a-Y0.64Ge0.36Ox
functional: ML-r2SCAN+rVV10
remark: a learned potential made the glass
mean bond length ⟨d⟩: 2.170 Å

PdMn2(PO4)2 (P-1)
functional: ML-r2SCAN+U
phonon free energy at 1000 K: -172 meV per atom